{"formula": "Cs₂SiI₆", "sg": "Fm3̄m", "xc": "ML-r2SCAN + spin-orbit coupling", "r2SCAN gap with the coupling [eV]": 0.4}
{"formula": "Sr₆ScAl(BO₃)₆", "sg": "R3̄", "xc": "ML-r2SCAN meta-GGA", "vibrational free energy (100 K) [meV/atom]": 90}
{"formula": "magnesium vanadium oxide (Mg₁₀VO₁₂)", "sg": "C2", "xc": "ML-r2SCAN+U+rVV10 and HSE06", "strongest infrared line's intensity [km/mol]": 2646}
{"formula": "GaAs(110) on NiWO₄(120)", "xc": "ML-r2SCAN+rVV10", "interface dipole [eV]": -0.3}